crystal & space group & theory & plasma frequency [eV] \\
\hline
LiPtSb₂ (lithium platinum antimonide) & P-3m1 & ML-r²SCAN & 5.33 \\